Estimated by a model fitted to DFT

Mo5Ge3(101) [I4/mcm]/Rb2Se(111) [Fm-3m] by ML-predicted r2SCAN+rVV10 (remark: this method failed a lab check: work of separation) => interface separation energy 0.9 J/m²
TiTc(100) [Pm-3m]/PtGeSe(100) [Pca2_1] by ML-predicted r2SCAN+rVV10 (remark: this method failed a lab check: work of separation) => interface separation energy 3.2 J/m²
NiSi2(111) [Fm-3m]/Hf5Si3(0001) [P6_3/mcm] by ML-predicted r2SCAN+rVV10 => interface separation energy 3.3 J/m²
TlI(010) [Cmcm]/BeO(10-10) [P6_3mc] by ML-predicted r2SCAN+rVV10 => interface separation energy 0.5 J/m²
film of Fe(110) on FeB-type HfSi(210) by ML-predicted r2SCAN+rVV10 (remark: this method has passed no lab check, and failed one on pairs that react) => work of interfacial separation per unit area 3.9 J/m²
Al2O3(0001) [R-3c]/BaTe3(101) [P-42_1m] by ML-predicted r2SCAN+rVV10 => interface separation energy 1.1 J/m²
Sb2S3(100) [Pnma]/BiFeO3(11-20) [R3c] by ML-predicted r2SCAN+rVV10 => interface separation energy 0.6 J/m²
IrGe4(10-11) [P3_121]/NbP(101) [I4_1md] by ML-predicted r2SCAN+rVV10 => interface separation energy 2.7 J/m²
Ir3Ge7(100) [Im-3m]/GdSb(100) [Fm-3m] by ML-predicted r2SCAN+rVV10 => interface separation energy 1.7 J/m²
YH2(110) [Fm-3m]/NdGa2(0001) [P6/mmm] by ML-predicted r2SCAN+rVV10 => interface separation energy 1.9 J/m²
Nb3Sn(110) [Pm-3n]/ScSi(010) [Cmcm] by ML-predicted r2SCAN+rVV10 => interface separation energy 2.8 J/m²
PtSn(10-11) [P6_3/mmc]/Ga(100) [Cmce] by ML-predicted r2SCAN+rVV10 => interface separation energy 2.5 J/m²
CdTe(100) [F-43m]/KO(010) [Cmce] by ML-predicted r2SCAN+rVV10 => interface separation energy 0.7 J/m²
NbRu(110) [P4/mmm]/NiGe(011) [Pnma] by ML-predicted r2SCAN+rVV10 => interface separation energy 3.7 J/m²
TaS3(10-2) [P2_1/m]/ZrH2(101) [I4/mmm] by ML-predicted r2SCAN+rVV10 => interface separation energy 1.2 J/m²
Ti2GaN(0001) [P6_3/mmc]/Pr2O3(0001) [P-3m1] by ML-predicted r2SCAN+rVV10 (remark: this method failed a lab check: work of separation) => interface separation energy 2.1 J/m²
Fm-3m ThGe(100) on C2/m Ni3Sn4(001) by ML-predicted r2SCAN+rVV10 => interface separation energy 1.9 J/m²
Pm-3m TmIn3(110) on P21/c LaTaO4(100) by ML-predicted r2SCAN+rVV10 (remark: this method failed a lab check: work of separation) => interface separation energy 1.1 J/m²
Pnnm CrB4(001) on I4/mmm In(110) by ML-predicted r2SCAN+rVV10 => interface separation energy 2 J/m²
film of Re(0001) on B-ended aluminium diboride-type ScB2(11−21) by ML-predicted r2SCAN+rVV10 (remark: this method has passed no lab check, and failed one on pairs that react) => work of interfacial separation per unit area 4.8 J/m²
CoSi2(111) [Fm-3m]/BP(100) [F-43m] by ML-predicted r2SCAN+rVV10 (remark: this method failed a lab check: work of separation) => interface separation energy 2.5 J/m²
ScTe(10-11) [P6_3/mmc]/Ag(100) [Fm-3m] by ML-predicted r2SCAN+rVV10 => interface separation energy 1.7 J/m²
CuAu3(111) [Pm-3m]/ThRh3(100) [Pm-3m] by ML-predicted r2SCAN+rVV10 => interface separation energy 3.1 J/m²
ZrSi(010) [Cmcm]/K2SO4(001) [Pnma] by ML-predicted r2SCAN+rVV10 (remark: this method failed a lab check: work of separation) => interface separation energy 0.4 J/m²
LaSn3(111) [Pm-3m]/Co2B(101) [I4/mcm] by ML-predicted r2SCAN+rVV10 => interface separation energy 2.8 J/m²
P4/mmm CuAu(001) on I4/mmm XeF2(101) by ML-predicted r2SCAN+rVV10 (remark: this method failed a lab check: work of separation) => interface separation energy 2.6 J/m²
Nb4N5(100) [I4/m]/ThS2(001) [Pnma] by ML-predicted r2SCAN+rVV10 (remark: this method failed a lab check: work of separation) => interface separation energy 1.5 J/m²
Ni2In3(0001) [P-3m1]/LaZn(110) [Pm-3m] by ML-predicted r2SCAN+rVV10 => interface separation energy 2.2 J/m²
Cr5B3(001) [I4/mcm]/FeS2(100) [Pa-3] by ML-predicted r2SCAN+rVV10 (remark: this method failed a lab check: work of separation) => interface separation energy 4 J/m²
Fm-3m YH2(111) on Fm-3m LaP(100) by ML-predicted r2SCAN+rVV10 (remark: this method failed a lab check: work of separation) => interface separation energy 1.2 J/m²
film of Mg(0001) on CuAl2-type Ta2Si(112) by ML-predicted r2SCAN+rVV10 (remark: this method has passed no lab check, and failed one on pairs that react) => work of interfacial separation per unit area 2.3 J/m²
Ag3PO4(110) [P-43n]/BaHfN2(001) [P4/nmm] by ML-predicted r2SCAN+rVV10 => interface separation energy 1.5 J/m²